Machine-learning estimates, not calculations

2H-molybdenum disulfide, defect pair of a vacancy on the S sublattice and Sn incorporated on the Mo sublattice | ML-predicted HSE06 | E_b for Sn_Mo^0 + V_S^0 ⇌ (Sn_Mo–V_S)^0 (> 0 is attractive) 0.76 eV
monoclinic hafnium oxide (space group #14), defect pair of Nb incorporated on the Hf sublattice and Nb incorporated on the Hf sublattice | ML-estimated HSE06 | E_b for Nb_Hf^+1 + Nb_Hf^+1 ⇌ (Nb_Hf–Nb_Hf)^+2 (> 0 is attractive) -0.13 eV
zinc-blende SiGe (space group F-43m), B on Ge's site next to interstitial Be, an ordered alloy | ML-HSE06 (remark: shallow levels aren't counted) | transition level (+1/-1) above E_v 0.65 eV
calcium fluoride (CaF2) (space group #225), defect pair of a vacancy on the F sublattice and Mn incorporated on the Ca sublattice | surrogate HSE06 (remark: shallow levels aren't counted) | triple donor level (+3/+2) above E_v 1.2 eV
sinoite (disilicon dinitride oxide), defect pair of a vacancy on the N sublattice and Sr incorporated on the Si sublattice | estimated HSE06 | E_b for neutral pair from neutral constituents (> 0 is attractive) 4.91 eV
tetragonal strontium titanate (space group #140), defect pair of Ca incorporated on the Ti sublattice and Be incorporated on the Sr sublattice | ML-predicted HSE06 | E_b for Be_Sr^+1 + Ca_Ti^0 ⇌ (Be_Sr–Ca_Ti)^+1 (> 0 is attractive) 0.94 eV
ZnO (space group P63mc), Zr migration by the vacancy mechanism, wurtzite, on Zn's site, paired with a vacancy of Zn, charge 0 | estimated r2SCAN | migration barrier 1.49 eV
monoclinic ZrO2 (space group P21/c), Re on Zr's site next to a vacancy of O | ML-estimated HSE06 (remark: shallow levels aren't counted) | triple acceptor level (-2/-3) above E_v 4.91 eV
monoclinic gallium oxide, defect pair of a Ga self-interstitial and a vacancy on the O sublattice | ML-predicted HSE06 | E_b for V_O^0 + Ga_i^+3 ⇌ (V_O–Ga_i)^+3 (> 0 is attractive) 1.1 eV
α-alumina, defect pair of S incorporated on the O sublattice and Be incorporated on the Al sublattice | surrogate HSE06 | E_b for Be_Al^+1 + S_O^+4 ⇌ (Be_Al–S_O)^+5 (> 0 is attractive) 3.13 eV
4H-silicon carbide, defect pair of S incorporated on the Si sublattice and Ga incorporated on the Si sublattice | surrogate HSE06 (remark: shallow levels aren't counted) | acceptor level (0/-1) above E_v 2.75 eV
silicon (Si), defect pair of a Cl interstitial and a B substitutional | surrogate HSE06 | E_b for neutral pair from neutral constituents (> 0 is attractive) 1.84 eV
aluminum nitride (AlN), defect pair of Se incorporated on the N sublattice and Se incorporated on the N sublattice | surrogate HSE06 | E_b for neutral pair from neutral constituents (> 0 is attractive) 0.46 eV
bixbyite indium oxide, defect pair of Re incorporated on the In sublattice and As incorporated on the In sublattice | ML-HSE06 (remark: shallow levels aren't counted) | double donor level (+2/+1) above E_v 2.3 eV
cubic Y2O3 (space group Ia-3), C on Y's site next to Cd on Y's site | estimated HSE06 | E_b for C_Y^+1 + Cd_Y^0 ⇌ (C_Y–Cd_Y)^+1 (> 0 is attractive) 1.18 eV
α-quartz silica, defect pair of As incorporated on the Si sublattice and Ag incorporated on the Si sublattice | surrogate HSE06 | E_b for Ag_Si^-1 + As_Si^+1 ⇌ (Ag_Si–As_Si)^0 (> 0 is attractive) 1.67 eV